Learned estimates of DFT results for known or invented materials (not calculations)

With ML-DFT (r2SCAN), we obtain for As4 Mn3 Ni1 (space group P2/m, no. 10) an enthalpy of formation of -0.38 eV per atom.

Calculations on Mo2B on H-terminated diamond(001) with ML-DFT (r2SCAN) yield an areal energy density of the interface of 3.28 J m-2.